All values below are estimates from a machine-learned model of what the named method would give, not calculations or measurements. Some random noise has been added.

Here the association energy for neutral defects (isolated defects minus complex) for the (Ga_{Si}–Cl_{i}) defect complex in 3C-SiC (F-43m, no. 216) is given by ML-DFT-HSE06 as 1.1 eV.
With ML-DFT-HSE06, the sequential binding energy (energy with which the preformed neutral cluster holds one further neutral interstitial) for one cobalt atom in an interstitial position attached to a cluster of two N substituted next to a vacancy in diamond cubic Si is about 1.9 eV.
Within the ML-DFT-r2SCAN approximation, the segregation energy per atom (most stable interface position minus a position inside the semiconductor) for one iron atom in an interstitial position placed at the HfGe-on-Si(110) interface (remark: an idealized interface) takes the value -2.6 eV.
At the ML-DFT-HSE06 level, the association energy (neutral defects, positive = bound) for the Cu_{Si}–B_{Si} center in zinc-blende SiGe (an ordered alloy) is 0.6 eV.
The table lists the ML-DFT-HSE06 neutral-interstitial binding energy for diamond cubic elemental silicon (Fd-3m) containing aluminum at an interstitial site attached to a vacancy with four Te on neighbouring lattice sites as -0.1 eV.
